However they are worded, all statements below give machine-learned estimates of the named method's results, not calculations or measurements. Some random noise has been added.

[ML-DFT-r2SCAN] The solute segregation energy (energy with the dopant at its preferred interface site less that with it in the semiconductor) for the LaZn₅/germanium (100) heterointerface hosting an interstitial Ta atom (remark: an idealized interface) is about -2.6 eV.
The ML-DFT-r2SCAN impurity-modified work of separation for lanthanum (001) on yttrium fluoride (010) (β-YF3 structure) with a sheet density of 8.4e14 N atoms per cm² trapped beneath the film (remark: not checked against measurements) is 1.44 J/m2.
The entry for the Ni(i)-Ni(i) complex in zinc-blende indium phosphide (F-43m) records the ML-DFT-HSE06 E_bind (neutral pair from neutral constituents, energy cost of separating the pair) as 0.6 eV.
Result for a single N2Sb2V defect in diamond cubic Si (Fd3̄m) (remark: all defects neutral), ML-DFT-HSE06 level, total vacancy-dopant binding energy: about 8.25 eV.
When the Fe interstitial at the plane of contact between alpha-FeSi₂ and silicon (100) (remark: an idealized interface) is treated with ML-DFT-r2SCAN, the best-site segregation energy is -3.2 eV.
